Rough figures, taken from calculations and perturbed at random

{"compound": "4H-silicon carbide", "system": "O(C)–O(C) center", "method": "approximate HSE06 hybrid DFT", "binding energy (positive if they attract) (between neutral defects) [eV]": 1.16}
{"compound": "wurtzite aluminum nitride", "space_group": "P6_3mc, hexagonal", "system": "Zr(Al)–Ge(Al) center", "method": "approximate HSE06 hybrid DFT", "transition level above valence band (+2/0) [eV]": 3.79}